Estimates, from a fitted model

Panel (b): LiMgAl2 (Fm-3m), room-temperature ML-estimated lattice constant a 6.50 Å.
magnesium platinum oxide (MgPt3O6) (room temperature) — ML-estimated average atomic volume: 11.22 Å³ per atom
Note that the room-temperature ML-estimated band gap of Al0.73Ga0.27N is 5.2 eV.
Recall that the ML-estimated lattice parameter c of Al2Ba4Te2S5 (P4/mbm) is 14.1 Å.
In what follows, the ML-estimated compression modulus of Cu2SiO4 is taken as 90 GPa.
CsSrCO3F? ML-estimated band gap is 6.06 eV.
In ZnCrAsO the ML-estimated high-frequency relative permittivity is 8.5 at room temperature.
Zn2SiS4 shows an ML-estimated energy gap of around 3.4 electron volts.